A fitted model's guesses for known or invented materials.

Calculations on hexagonal Co(0001)/WO3(001) with ML-r2SCAN+rVV10 with HSE06 band edges (remark: this method failed a lab check) yield an electron Schottky barrier of -0.73 eV.